- HfPd₂Ga₂ (Pmmn): ML-r²SCAN bandwidth of hyperbolic dispersion 0.000 eV
- Sc₂PdY₆ (Pbam): ML-r²SCAN bandwidth of hyperbolic dispersion 0.000 eV
- Zr₃CrCo₈ (P4mm): ML-r²SCAN bandwidth of hyperbolic dispersion 0.000 eV
- IrPt6Au3 (Cm): ML-r²SCAN bandwidth of hyperbolic dispersion 0.000 eV